Surrogate-model predictions

P42/mnm TaO2(110) on Pnma ZrPtGe(100) by ML-estimated r²SCAN+rVV10 → ideal work of separation 2.4 J/m^2
F-43m SiC(111)B on Pmc21 AlGaN2(110) [wurtzite (10-10)] by ML-estimated r²SCAN+rVV10 → ideal work of separation 3.11 J/m^2